Surrogate-model predictions

ML-predicted r2SCAN+rVV10 predicts that a hexagonal YbSi2(11-21)/cubic Fe3Si(110) junction has a work of separation (WoS) of 2.8 J/m2.

ML-predicted r2SCAN+rVV10 predicts that a cubic Al(100)/orthorhombic CoGe2(111) junction has a work of separation (WoS) of 2.1 J/m2.

ML-predicted r2SCAN+rVV10 predicts that a tetragonal LaOBr(001)/orthorhombic PbO(100) junction has a work of separation (WoS) of 0.2 J/m2.

ML-predicted r2SCAN+rVV10 gives a trigonal La2O2S(01-11)/tetragonal LaSF(101) junction a work of separation (WoS) of 1.2 J/m2.

ML-predicted r2SCAN+rVV10 predicts that a cubic K2PdCl6(111)/orthorhombic Mg2PN3(100) junction has a work of separation (WoS) of 0.8 J/m2.

ML-predicted r2SCAN+rVV10 gives a tetragonal Mn2Au(001)/hexagonal Nd(0001) junction a work of separation (WoS) of 2.7 J/m2.

ML-predicted r2SCAN+rVV10 gives a cubic Ca(111)/cubic LaPb3(100) junction a work of separation (WoS) of 1.6 J/m2.

ML-predicted r2SCAN+rVV10 predicts that a monoclinic Ni3Sn4(001)/trigonal HfSe2(0001) junction (remark: this method failed a lab check: work of separation) has a work of separation (WoS) of 0.6 J/m2.